potassium pentaselenide (Cmcm, no. 63), at 300 K by ML-r2SCAN+rVV10 => median MFP of heat-carrying phonons 7.3 nm
LaLiS2 (C2/m, no. 12), at 300 K by ML-r2SCAN+rVV10 => median MFP of heat-carrying phonons 28.5 nm